Machine-learning estimates, not calculations

The In_C-O_C pair in 4H-SiC was studied in ML-HSE06, where its fixed-charge binding energy for In_C(-1) + O_C(+2) → In_C–O_C(+1) equals 1.73 eV.
The Sb_Ge substitutional defect paired with substitutional C on the Ge site at nearest-neighbour distance in germanium was studied in ML-predicted HSE06, where its fixed-charge binding energy for C_Ge(0) + Sb_Ge(+1) + e⁻ → C_Ge–Sb_Ge(0) equals 0.06 eV.
Within surrogate HSE06, a complex of Ag replacing a Ga atom and N at an O site in β-Ga2O3 is found to have a binding energy when E_F lies at the host's own trapped hole's level of 1.96 eV.
A B_C substitution paired with interstitial Cu in C in Fd-3m was studied in ML-estimated HSE06, where its pair binding energy at total charge -1 equals 0.32 eV.
Within estimated HSE06, the Fe_Al-Zr_Al complex in 2H-AlN is found to have a neutral binding energy of 2.08 eV.
Within estimated HSE06, Al on Zr's site next to C on Zr's site in monoclinic ZrO2 is found to have an energy released by the reaction Al_Zr(0) + C_Zr(0) → Al_Zr–C_Zr(0) of 0.98 eV.
The first-neighbour pair formed by Ga occupying one In site and one Sn atom in place of a host Zn atom in InGaZnO4 in P2/m (an ordered alloy) was studied in estimated HSE06, where its complex binding energy with E_F at the valence band's top equals -0.07 eV.
Within ML-estimated HSE06, Mg replacing an In atom beside substitutional Br on the O sublattice in bixbyite In2O3 is found to have a pair binding energy (Br_O(+1) + Mg_In(+1) → Br_O–Mg_In(+2)) of 1.44 eV.
A Mg_B substitution beside Cu replacing a B atom in c-BN was studied in surrogate HSE06, where its binding energy when E_F lies at the valence band's top equals 0.85 eV.
Within ML-HSE06, a nearest-neighbor pair of an Y atom occupying a Ga site and C replacing a Ga atom in wurtzite GaN is found to have a neutral complex dissociation energy of 0.75 eV.
Within estimated HSE06, a Nb_Ge substitution beside a Br atom occupying a Ge site in SiGe, ordered as zinc blende (the real alloy is random) is found to have a binding energy (Fermi level at the conduction band's bottom) of 0.73 eV.
Within ML-estimated HSE06, the nearest-neighbour pair of the Li_Al substitutional defect and one Re atom in place of a host Al atom in α-Al2O3 is found to have a charge-conserving binding energy for Li_Al(-2) + Re_Al(+2) → Li_Al–Re_Al(0) of 2.08 eV.
Within estimated HSE06, a nearest-neighbor pair of a Nb_Al substitution and Mg in place of one La atom in rhombohedral LaAlO3 in R-3c is found to have a binding energy (attraction positive) for Mg_La(+1) + Nb_Al(+2) → Mg_La–Nb_Al(+3) of 0.17 eV.
Within ML-HSE06, the F-on-As substitution and the As monovacancy on neighbouring sites in zinc-blende GaAs is found to have a binding energy (positive if they attract) (F_As(0) + v_As(+1) → F_As–v_As(+1)) of 1.25 eV.
Within ML-HSE06, chlorine in an interstitial position complexed with vanadium in an interstitial position in Si is found to have a binding energy of the complex (energy released on pairing) for Cl_i^+1 + vanadium_i^+1 → (Cl_i–vanadium_i)^+2 of 0.53 eV.
Within ML-predicted HSE06, Ca on La's site next to interstitial F in hexagonal La2O3 is found to have a neutral complex dissociation energy of 0.82 eV.
Within estimated HSE06, In on Ti's site next to Y on Ti's site in anatase TiO2 is found to have an energy released by the reaction In_Ti(0) + Y_Ti(+1) → In_Ti–Y_Ti(+1) of 0.35 eV.
A complex of Ge substituting for Ga and Te in place of one Sb atom in zinc-blende GaSb was studied in ML-HSE06, where its pair binding energy at total charge 0 equals 0.09 eV.
Within ML-estimated HSE06, the N_O substitutional defect adjacent to the Ga_Be substitutional defect in wurtzite BeO in P63mc is found to have a binding energy (positive if they attract) (Fermi level at the conduction band's bottom) of -1.53 eV.
The C_Hf-H_i pair in m-HfO2 was studied in ML-estimated HSE06, where its complex binding energy for total charge +1 equals 1.38 eV.
Within surrogate HSE06, one Zn atom in an interstitial position immediately neighbouring one F atom in place of a host O atom in wurtzite ZnO is found to have a binding energy (positive if they attract) (between neutral defects) of -0.36 eV.
Lithium on the silicon site next to a Be_i interstitial in α-quartz SiO2 was studied in ML-HSE06, where its pair binding energy (Li_Si(-3) + Be_i(0) → Li_Si–Be_i(-3)) equals 1.47 eV.
Within ML-estimated HSE06, the F_O-Zn_Ce complex in cubic CeO2 is found to have a binding energy with the Fermi level at mid-gap of 0.68 eV.
Within ML-HSE06, N on P's site next to interstitial Li in zinc-blende GaP is found to have a pair binding energy at total charge -1 of 0.18 eV.